ML-DFT-r2SCAN predicts that NaCa$_{2}$OsO$_{6}$ in P2$_{1}$/c has a hole effective mass of 8.1 m_0.